Surrogate-model predictions

monoclinic HfO2 (P21/c), fluorine interstitial paired with an extra, interstitial iron atom by estimated HSE06 (remark: shallow levels aren't counted) → ε(+3/+2) measured down from the conduction band edge 4.79 eV